Values estimated by a neural network for known or invented materials (not calculations)

## PdTe2/PbI2 monolayer junction
ML-r2SCAN+rVV10 with HSE06 band edges results
remark: this method failed a lab check
barrier height ΦBn: 0.51 eV

## triclinic Cu3ZnV4O14 (space group No. 1)
ML-r2SCAN, averaged at 300 K, over all directions results
avg. mh*: 11.4 m0

## BiAl0.5Sc0.5O3/K0.5Ag0.5TaO3 (substrate: Ba0.5Pb0.5TiO3(001))
an ML model of a dielectric-dependent hybrid + spin-orbit coupling results
remark: this method failed a lab check
conduction band step from the first layer to the second layer: -0.19 eV

## As2Ga90Ge5Si3 amorphous alloy
ML-r2SCAN+D3 results
remark: a learned potential made the glass
energy of formation: -0.57 eV atom⁻¹